# Estimates from a network trained on simulations for possibly hypothetical materials (not calculations)

formula & functional & interfacial energy σ [J m-2] \\
\hline
AlAs (001)–Fe$_{3}$Ge interface & ML-r2SCAN & 2.20 \\
SiGe (001)–TaSn$_{2}$ interface & ML-r2SCAN & 0.92 \\
GaSb (110)–Nb$_{3}$Au interface & ML-r2SCAN & 0.69 \\
ZrCr2 on ZnTe(001) & ML-r2SCAN & 0.38 \\
AlGaSb$_{2}$ (110)–ZrB$_{12}$ interface & ML-r2SCAN & 1.25 \\
ZnS (110)–Tm interface & ML-r2SCAN & -4.27 \\
AlN (10$\bar{1}$0)–LaSe interface & ML-r2SCAN & 1.80 \\
ZnO (10$\bar{1}$0)–Sc$_{3}$RuC$_{4}$ interface & ML-r2SCAN & -2.67 \\
GaAs (001)–TaIr$_{3}$ interface & ML-r2SCAN & 1.35 \\
GaP (001)–Ni$_{2}$In$_{3}$ interface & ML-r2SCAN & 0.96 \\
CdSe (10$\bar{1}$0)–ZrPt$_{3}$ interface & ML-r2SCAN & 1.06 \\
HfOs on AlGaSb2(110) & ML-r2SCAN & 0.88 \\